Machine-learning estimates, not calculations

According to ML-predicted r2SCAN+rVV10, orthorhombic BaPd(111) grown on orthorhombic Ca₂Sn(001) (remark: this method failed a lab check: work of separation) has an interfacial work of separation of 1.06 J/m^2.
At the ML-predicted r2SCAN+rVV10 level, cubic LaMg₂(100) grown on cubic CoSi(100) shows an interfacial work of separation of 2.8 J/m^2.
At the ML-predicted r2SCAN+rVV10 level, hexagonal MoN(112̄0) grown on B2 TiRe(111) shows an interfacial work of separation of 4.5 J/m^2.
According to ML-predicted r2SCAN+rVV10, P21/c MoO2(10-1) on Fm-3m Rb2Se(111) (remark: this method failed a lab check: work of separation) has an interfacial work of separation of 0.5 J/m^2.
According to ML-predicted r2SCAN+rVV10, Pm-3m SmRh(100) on I41/a SrWO4(001) (remark: this method failed a lab check: work of separation) has an interfacial work of separation of 1.56 J/m^2.
According to ML-predicted r2SCAN+rVV10, orthorhombic BaPd(010) grown on tetragonal TiGa₃(101) has an interfacial work of separation of 1.61 J/m^2.
At the ML-predicted r2SCAN+rVV10 level, monoclinic HfTe₃(001) grown on NaCl-type ThGe(100) shows an interfacial work of separation of 1.03 J/m^2.
According to ML-predicted r2SCAN+rVV10, cubic Cu₃Au(100) grown on α2-Ti₃Al(101̄0) has an interfacial work of separation of 3.86 J/m^2.